compound	symmetry	method	α_V/3 at room temperature (r2SCAN) [ppm/K]
GdB4	P4/mbm	ML-r2SCAN, quasi-harmonic to first order	5.5